Rough figures, taken from calculations and perturbed at random

Calculations on an indium–arsenic defect pair (In$_\text{Ge}$–As$_\text{Ge}$) in diamond-cubic germanium (space group Fd-3m) with approximate HSE06 yield an association energy (neutral pair from neutral constituents, positive = bound) of 1.73 eV.
Calculations on a nitrogen–fluorine defect pair (N$_\text{i}$–F$_\text{O}$) in monoclinic hafnium oxide with approximate HSE06 (remark: F_O–N_i can rearrange into a lower defect; N_i can rearrange into a lower defect) yield an association energy (F$_\text{O}^{+1}$ + N$_\text{i}^{-1}$ ⇌ (F$_\text{O}$-N$_\text{i}$)$^{0}$, positive = bound) of 0.86 eV.
With approximate HSE06, we obtain for a zinc–beryllium defect pair (Zn$_\text{Ga}$–Be$_\text{Ga}$) in α-gallium nitride an association energy (n-type limit, E$_F$ = E$_c$, positive = bound) of -0.32 eV.
Calculations on Ca on Y's site next to Si on Y's site in cubic Y2O3 (space group Ia-3) with approximate HSE06 yield an association energy (neutral pair from neutral constituents, positive = bound) of 5.12 eV.